Compound, Functional, Remark, Schottky barrier to the conduction band [eV]
Ti₃Pt/AlGaN₂(000-1) Schottky contact, ML-r2SCAN with HSE06 band edges, this method failed a lab check, 1.53
TiRu/ZnO(10-10) Schottky contact, ML-r2SCAN with HSE06 band edges, this method failed a lab check, -0.18
Au3In on Ge(111), ML-r2SCAN with HSE06 band edges, this method failed a lab check, 0.71
ZrTi2Ga on 6H-SiC(000-1), ML-r2SCAN with HSE06 band edges, this method failed a lab check, 0.65
Hf₅Sn₃/Si(111) Schottky contact, ML-r2SCAN with HSE06 band edges, this method failed a lab check, 0.40
CaSn₃/AlP(001) Schottky contact, ML-r2SCAN with HSE06 band edges, this method failed a lab check, 0.44
K/α-Ga₂O₃(0001) Schottky contact, ML-r2SCAN with HSE06 band edges, this method failed a lab check, 0.41
RhSb/diamond(111) Schottky contact, ML-r2SCAN with HSE06 band edges, this method failed a lab check, 4.17